Rough figures, taken from calculations and perturbed at random.

For Sn for Si in plane 4 (site 1, with 4 Si as neighbours) at a contact of amorphous Mo0.33Si0.67 on Si, sample 3, the segregation energy with respect to a bulk site at the approximate r²SCAN (VASP, relaxed, force limit: 0.01) level of theory is -0.05 eV.
The approximate HSE06 result for the binding energy of the complex (energy cost of separating the pair) for neutral pair from neutral constituents of a H–P defect pair (H_i–P_C) in 4H-silicon carbide is about 2.8 eV.
For a Li–C defect pair (Li_Al–C_N) in AlN (aluminum nitride) (remark: C_N–Li_Al can rearrange into a lower defect), we find the approximate HSE06 E(2-/3-) - E_VBM to be about 4.80 eV.
The valence-band offset (AgAlSe2 minus CrN) obtained with approximate r²SCAN+rVV10 with HSE06 band edges for CrN(100) with an AgAlSe2(101) overlayer is 0.15 eV.
Result for PtSe2 on arsenene (remark: this method failed a lab check: barrier for holes), approximate r²SCAN+rVV10 with HSE06 band edges level, valence-band offset (arsenene minus PtSe2): about -0.1 eV.
This section concerns a N–Hf defect pair (N_O–Hf_Al) in theta-aluminum oxide, whose lowest total energy found for defects 3.5 Å apart minus that of the nearest pair in the 0 charge state in approximate r²SCAN is about 0.44 eV.
